| Crystal | Symmetry | System | Theory | Remark | Result |
|---|---|---|---|---|---|
| SnZrHfC | P-6m2, No. 187 | neutral Zr vacancy (VZr), Zr-rich growth conditions | ML-r²SCAN | - | formation energy E_f 4.2 eV |
| ThMg16Si7O32 | P-43m, No. 215 | - | ML-r²SCAN | - | m_e* 0.5 m0 |
| Cr2BaO6 | P-31m, No. 162 | migration of the Ba interstitial, ion charge: 2, path: the easiest | ML-r2SCAN on a learned potential's paths | - | migration barrier E_m 0.7 eV |
| SnFeCu2Se4 | Pmn21, No. 31 | (010) facet, from the bulk band edges | ML-HSE | - | ionisation energy 5.5 eV |
| SbNi2Si2 | I4/mmm | (103) surface | ML-r²SCAN | - | surface energy per unit area 0.9 J/m2 |
| ZnMgLi5As3 | Cm, No. 8 | (100) facet | ML-r2SCAN+rVV10 | - | ionisation energy 3.6 eV |
| Fe3La4SiB2 | I-43m, No. 217 | (211) facet | ML-RPBE | - | O adsorption energy (RPBE) -2.7 eV |
| Pr2SnSi2S8 | Cc | - | ML-GW (G₀W₀@HSE06) | 4f levels left out | estimated E_g 3.7 eV |